This document contains no calculations or measurements, only machine-learned estimates of what each named method would give. Some random noise has been added.

The association energy for neutral defects (positive if bound) obtained with surrogate HSE06 for tin replacing silicon neighboring selenium replacing oxygen in quartz (silicon dioxide) (No. 154) is 1.1 eV.
Using surrogate HSE06, we find that the binding energy (energy released on pairing) for neutral defects for Sn$_{\mathrm{Zn}}$–Au$_{\mathrm{i}}$ in cubic zinc(II) selenide is 1.6 eV.
The entry for interstitial B next to interstitial Nb in InGaZnO4 (P2/m, an ordered alloy) records the surrogate HSE06 binding energy of the complex for neutral pair from neutral constituents (positive if bound) as 0.2 eV.
Note that the surrogate HSE06 E_b (positive = bound) for neutral defects for a complex of a Br-on-S substitution and a Se-on-S substitution in cubic ZnS is 0.5 eV.
The surrogate HSE06 functional places the E_bind (positive means attraction) for neutral pair from neutral constituents for Cu substituting for W neighboring P substituting for S in 2H-WS2 at about 0.2 eV.
Result for a Ru–Br defect pair (Ru<sub>i</sub>–Br<sub>O</sub>) in m-hafnium dioxide, surrogate HSE06 level, binding energy (positive if they attract) (between neutral defects): 0.0 eV.
Turning to the complex formed by an O interstitial defect and a Cl interstitial defect in calcium difluoride (Fm-3m), the surrogate HSE06 E_bind (neutral defects, energy released on pairing) amounts to 2.4 eV.
Entry for the complex formed by a Zr interstitial defect and substitutional Pd on the N site in orthorhombic Si2N2O (Cmc2_1): surrogate HSE06 pairing energy (neutral defects, positive means attraction) = 2.9 eV.
Method: surrogate HSE06; property: pair binding energy (positive means attraction) for neutral pair from neutral constituents; structure: Si-site In adjacent to N-site Sb in beta-silicon nitride; value: about 2.2 eV.
The surrogate HSE06 number for the E_bind (positive means attraction) for neutral defects of a Co–C defect pair (Co_i–C_i) in ZnSe is 3.80 eV.
Entry for C on O's site next to Sb on O's site in α-Al2O3 (R-3c): surrogate HSE06 E$_{bind}$ (> 0 is attractive) for neutral pair from neutral constituents = about 2.5 eV.
For ML WSe2 containing the oxygen-on-Se substitution and the sulfur-on-Se substitution as nearest neighbours, surrogate HSE06 gives the pair binding energy (energy of the isolated neutral defects minus that of the neutral pair) as about 0.30 eV.
Note that the surrogate HSE06 pair dissociation energy (energy needed to split the neutral pair into isolated neutral defects) for the nearest-neighbour configuration of an added nitrogen atom on top of the layer and the scandium adatom in ML WS2 is about 4.9 eV.
Applied to a Nb atom occupying a N lattice site next to a Zn interstitial in sinoite (N$_2$OSi$_2$), surrogate HSE06 gives the binding energy (positive if they attract) (between neutral defects) as 0.66 eV.
